Machine-learning estimates, not calculations

| Compound | Functional | Work of separation [J/m²] |
|---|---|---|
| Mg(10-11) deposited on PtGe2(010) | ML-r2SCAN+rVV10 | 1.9 |